README: all listed values are machine-learned estimates of what the stated method would give and should not be cited as calculations or measurements. Some random noise has been added.

The estimated r2SCAN number for the interface segregation energy of the Nb3Pt/Si(001) heterointerface hosting Pd at an interstitial site (remark: an idealized interface) is about -1.53 eV.
In the case of Si on the Ge sublattice located at the Ge(111)/Hf5Si3 boundary (remark: an idealized interface), the interfacial segregation energy (energy at the preferred interface site, taking the semiconductor interior as zero) from estimated r2SCAN is about -0.3 eV.
The estimated r2SCAN best-site segregation energy (interface minus semiconductor interior) for the Pd/Si(110) interface with an extra Mn atom between lattice sites (remark: an idealized interface) is about -1.93 eV.
What does estimated r2SCAN give for the interfacial segregation energy (energy at the preferred interface site, taking the semiconductor interior as zero) of one F atom in an interstitial position sitting between the Yb3Ge5 film and the Si(111) surface (remark: an idealized interface)? -2.7 eV.
For a substitutional Zn atom at the interface that SiGe(001) forms with Mo (remark: an idealized interface), the estimated r2SCAN segregation energy is -1.0 eV.
Q: What is the estimated r2SCAN segregation energy (dopant energy at the best interface site minus that inside the semiconductor) for the Pt2Si/Si(111) heterointerface hosting P on the Si sublattice (remark: an idealized interface)? A: about -0.8 eV.
The entry for Ni5Ga3 on Si(001) with the C_Si substitutional defect at the interface (remark: an idealized interface) records the estimated r2SCAN best-site segregation energy as about -0.03 eV.
Our estimated r2SCAN estimate of the segregation energy (energy change on moving the dopant from inside the semiconductor to its most stable interface site) for one B atom in an interstitial position sitting between the amorphous TiO2 film and the Ge(001) surface (remark: an idealized interface; a learned potential made the glass) is -5.4 eV.
Question: For Cr at an interstitial site at the interface that Ge(110) forms with Ti (remark: an idealized interface), what is the dopant segregation energy in estimated r2SCAN? Answer: -3.50 eV.
